# Learned estimates of DFT results for materials that may not exist (not calculations)

We ran ML-r2SCAN with HSE06 band edges on As on S's site in Ba6SnTa4S18 (R-3m) (remark: further charges may be stable) and found that its transition level above valence band (0/-1) is 0.86 eV.
We ran ML-r2SCAN with HSE06 band edges on As_O in La2 O7 Zr2 (#12) (remark: further charges may be stable) and found that its transition level above valence band (0/-1) is 3.05 eV.
We ran ML-r2SCAN with HSE06 band edges on Zr_Sc in Bi1 O6 Sc1 Sr2 (#14) (remark: further charges may be stable) and found that its transition level above valence band (0/-1) is 3.16 eV.
We ran ML-DD-RSH-CAM on V_In in Al2 As3 In2 Li1 Se2 (#119) (remark: further charges may be stable) and found that its transition level above valence band (0/-1) is 0.93 eV.
When Fe_Hf in o-HfO2 (#29) is calculated with ML-DD-RSH-CAM (remark: further charges may be stable), the transition level above valence band (0/-1) is 1.35 eV.
When V_Bi in Bi6 O12 Te1 (#148) is calculated with ML-HSE06 hybrid DFT (remark: further charges may be stable), the transition level above valence band (0/-1) is 1.22 eV.
When Ta_Hf in Hf2 N2 O1 (#139) is calculated with ML-r2SCAN with HSE06 band edges (remark: further charges may be stable), the transition level above valence band (0/-1) is 3.19 eV.
We ran ML-HSE06 hybrid DFT on N_Te in Lu1 Te2 Tl1 (#166) (remark: further charges may be stable) and found that its transition level above valence band (0/-1) is 0.00 eV.
When Al_Ge in ordered GeTe0.5Se0.5 (#160) is calculated with ML-r2SCAN+rVV10 with HSE06 band edges (remark: further charges may be stable), the transition level above valence band (0/-1) is 0.04 eV.
We ran ML-DD-RSH-CAM on V_Ba in Ba1 Ge1 Li2 S1 Se3 (#8) (remark: further charges may be stable) and found that its transition level above valence band (0/-1) is 0.84 eV.
When Vac_V in Ag1 O6 Te1 V1 (#163) is calculated with ML-DD-RSH-CAM (remark: further charges may be stable), the transition level above valence band (0/-1) is 1.17 eV.
We ran ML-DD-RSH-CAM on Te vacancy in Cu3NbTe4 (P-43m) (remark: further charges may be stable) and found that its transition level above valence band (0/-1) is 1.47 eV.
When V_Li in garnet Li3Y3Te2O12 is calculated with ML-HSE06 hybrid DFT (remark: further charges may be stable), the transition level above valence band (0/-1) is 0.91 eV.
We ran ML-r2SCAN with HSE06 band edges on F on O's site in Be6Si2GeN6O3 (P1) (remark: further charges may be stable) and found that its transition level above valence band (0/-1) is 4.48 eV.
We ran ML-HSE06 hybrid DFT on interstitial O in Sr3Te4O11 (P-1) (remark: further charges may be stable) and found that its transition level above valence band (0/-1) is 1.99 eV.
We ran ML-r2SCAN with HSE06 band edges on Te_P in Li3 P7 (#19) (remark: further charges may be stable) and found that its transition level above valence band (0/-1) is 1.70 eV.
When I_Te in Ag1 La1 Te2 (#156) is calculated with ML-r2SCAN+rVV10 with HSE06 band edges (remark: further charges may be stable), the transition level above valence band (0/-1) is 1.86 eV.
We ran ML-HSE06 hybrid DFT on N on O's site in Sr3GeO5 (P4/ncc) (remark: further charges may be stable) and found that its transition level above valence band (0/-1) is 1.44 eV.
When Al on Ga's site in Ga4Sb3As (I-42m) is calculated with ML-r2SCAN+rVV10 with HSE06 band edges (remark: further charges may be stable), the transition level above valence band (0/-1) is 1.21 eV.
We ran ML-HSE06 hybrid DFT on Li on Ca's site in Ca4Sb2O (I4/mmm) (remark: further charges may be stable) and found that its transition level above valence band (0/-1) is 0.00 eV.
When F_O in Cd1 O5 Se2 (#15) is calculated with ML-HSE06 hybrid DFT (remark: further charges may be stable), the transition level above valence band (0/-1) is 2.90 eV.
We ran ML-HSE06 hybrid DFT on H_i in C1 O3 Zn1 (#167) (remark: further charges may be stable) and found that its transition level above valence band (0/-1) is 3.63 eV.
When Na_Ca in Ca1 O4 Se1 (#63) is calculated with ML-HSE06 hybrid DFT (remark: further charges may be stable), the transition level above valence band (0/-1) is 0.94 eV.
We ran ML-r2SCAN with HSE06 band edges on Sc_S in Cu1 Eu1 S2 Sc1 Se1 (#63) (remark: further charges may be stable) and found that its transition level above valence band (0/-1) is 1.14 eV.